Learned estimates of DFT results for materials that may not exist

Within ML-r²SCAN+rVV10 shifted to the HSE06 gap, Cs2PRbS4 (No. 23) is found to have an onset of direct absorption at 1 per μm of 4.20 eV.

Within ML-r²SCAN shifted to the HSE06 gap, Ag2MnCr2S6 (C2/m) is found to have an onset of direct absorption at 1 per μm of 1.43 eV.

Within ML-r²SCAN+U shifted to the HSE06 gap, MnAlF3 (Ama2) is found to have an onset of direct absorption at 1 per μm of 3.34 eV.

Within ML-r²SCAN shifted to the HSE06 gap, RbYH4 (I41/a) is found to have an onset of direct absorption at 1 per μm of 4.44 eV.

TmSc3O6 (thulium scandium oxide) (No. 11) was studied in ML-r²SCAN shifted to the HSE06 gap, where its onset of direct absorption at 1 per μm equals 4.94 eV.

C3Ca5GeP2Sr2 (No. 2) was studied in ML-r²SCAN shifted to the HSE06 gap, where its onset of direct absorption at 1 per μm equals 1.47 eV.

LaF3 (lanthanum fluoride) (No. 167) was studied in ML-r²SCAN shifted to the HSE06 gap, where its onset of direct absorption at 1 per μm equals 9.27 eV.

ordered Cs4Hf0.6Ti0.4O4 (No. 1) was studied in ML-r²SCAN shifted to the HSE06 gap, where its onset of direct absorption at 1 per μm equals 4.14 eV.